Estimates, from a fitted model

ML-estimated fundamental gap [eV]:
Ga0.94Cu0.06As, 1.3
SiSe2O6 (P2_1/c), 5.7
Ag2HgSiSe4 (Pmn2_1), 1.5
CuTb2RbS4, 2.0
CuGa0.3Al0.7Te2, 1.7
ZnCaS2, 3.5
Mo4K9I3O15, 3.7
YRbSeS, 3.5